Properties predicted by machine learning (not calculations).

[ML-r²SCAN+rVV10] SrBi₂Ta₂O₉(100) (Cmc2₁) grown on InN(101̄0) (P6₃mc): minimum distance across the interface d_min = 2.1 Å
[ML-r²SCAN+rVV10] Rb₂S(110) (Fm3̄m) grown on SrSe(100) (Fm3̄m): minimum distance across the interface d_min = 3.0 Å
[ML-r²SCAN+rVV10] GaSb(100) (F4̄3m) grown on AlP(110) (F4̄3m): minimum distance across the interface d_min = 2.4 Å
[ML-r²SCAN+rVV10] Pcca BiGaO3(100) on Ia-3 La2O3(110): minimum distance across the interface d_min = 2.1 Å
[ML-r²SCAN+rVV10] W₂B(211) (I4/mcm) grown on V₂B₃(010) (Cmcm): minimum distance across the interface d_min = 2.1 Å
[ML-r²SCAN+rVV10] WSe₂(0001) (P6₃/mmc) grown on Sr₂TiO₄(001) (I4/mmm): minimum distance across the interface d_min = 3.3 Å
[ML-r²SCAN+rVV10] CoAl(111) (Pm3̄m) grown on InSe(0001) (P6̄m2): minimum distance across the interface d_min = 2.3 Å
[ML-r²SCAN+rVV10] YSi₂(001) (I4₁/amd) grown on ZnSe(110) (F4̄3m): minimum distance across the interface d_min = 2.4 Å
[ML-r²SCAN+rVV10] BaSnO₃(110) (Pm3̄m) grown on ScB₆(110) (Pm3̄m): minimum distance across the interface d_min = 1.4 Å
[ML-r²SCAN+rVV10] LaAlO₃(110) (Pm3̄m) grown on PrRhO₃(100) (Pnma): minimum distance across the interface d_min = 1.9 Å
[ML-r²SCAN+rVV10] Ta₂Ni(110) (I4/mcm) grown on Cu₂GeTe₃(101) (Imm2): minimum distance across the interface d_min = 2.5 Å
[ML-r²SCAN+rVV10] Ru₂Si(010) (Pnma) grown on WSe₂(0001) (P6₃/mmc): minimum distance across the interface d_min = 2.5 Å